According to an ML model of the study of adsorption in HSE06+D4 (starting from r2SCAN+rVV10's structures), the (110) face of Ho2Pd2Sn (P4/mbm) has a ΔE_S* (HSE06+D4) of -2.74 eV.